Surrogate-model predictions

surrogate HSE06 run on wurtzite GaN, vacancy on the N sublattice as a nearest neighbour of one Na atom in an interstitial position (remark: shallow levels aren't counted) finished: +2/+1 ionization level above the VBM = 2.4 eV
estimated HSE06 run on 4H-SiC, nearest-neighbour pair of substitutional Al on the Si site and one Ag atom in place of a host Si atom (remark: shallow levels aren't counted) finished: E(-2/-3) − E_VBM = 2.03 eV